Estimates, from a fitted model

For each compound: ML-estimated enthalpy of formation [eV/atom]; ML-estimated highest phonon frequency [cm⁻¹]; ML-estimated total thermal conductivity [W/(m K)]; ML-estimated characteristic Debye temperature [K]; ML-estimated bulk modulus [gigapascals]
AsF3 | -2.19 686 1.29 186 9.1
BaAsO$_{5.5}$H$_{2.4}$Cs$_{1.6}$ | -1.91 1995 0.93 219 31.5
IF$_3$ (P$\bar{1}$, no. 2) | -1.33 598 1.16 174 13.7
PdCl4 | -0.41 427 3.26 166 15.7
FeMnCu$_2$Se$_4$ | -0.42 266 3.39 217 47.7
Cs$_2$Sc$_7$ | -0.05 224 4.18 183 20.9
Mg2Zr | -0.08 279 22.2 351 61
Yb2Si2Sn2O11 | -2.99 988 4.49 476 150
GeMg$_4$ | -0.18 297 20.9 371 47.3
H$_2$CO$_3$ | -1.22 3087 2.60 318 11.3
NdMgI$_4$ | -1.45 225 0.68 138 19.0
SmO$_2$ | -3.27 706 4.98 418 167
CuHBrO | -0.78 2503 3.16 236 33.1
La2CdPtO6 | -2.44 635 2.49 329 157
RbBeCl3 | -2.01 615 0.95 185 13.8
Al$_2$GeO$_5$ | -2.93 985 8.5 723 155